Estimated by a model fitted to DFT

crystal; functional; remark; work of separation [J/m²]
Ca(111) on B-ended MgB2(10−14) (aluminium diboride structure); ML-r2SCAN+rVV10; this method has passed no lab check, and failed one on pairs that react; 1.99
tetragonal Ti5Se4(100)/cubic HfC(100) interface; ML-r2SCAN+rVV10; -; 0.85
cubic CdTe(111)A/rhombohedral RbTmO2(0001) interface; ML-r2SCAN+rVV10; -; 0.24
monoclinic TiS3(001)/triclinic HfZrO4(001) [baddeleyite (001)] interface; ML-r2SCAN+rVV10; -; 0.34
interface between Cr(110) and Si-ended Ti3SiC2(0001) (312 MAX type); ML-r2SCAN+rVV10; this method has passed no lab check, and failed one on pairs that react; 4.47
orthorhombic HfSi2(010)/cubic NdZn(100) interface; ML-r2SCAN+rVV10; -; 3.59
tetragonal Ni2B(110)/cubic PrPt2(111) interface; ML-r2SCAN+rVV10; -; 3.58
Fm-3m Cu(111) on Pnma TiB(001); ML-r2SCAN+rVV10; -; 3.56
interface between Au(001) and MoB(110) (α-MoB type); ML-r2SCAN+rVV10; this method has passed no lab check, and failed one on pairs that react; 2.65
tetragonal Nb5Si3(101)/cubic ScPd3(111) interface; ML-r2SCAN+rVV10; -; 3.51
tetragonal Zr3Te(110)/cubic LaCd(110) interface; ML-r2SCAN+rVV10; -; 2.49
cubic ThGe(100)/hexagonal MoP(0001) interface; ML-r2SCAN+rVV10; -; 3.56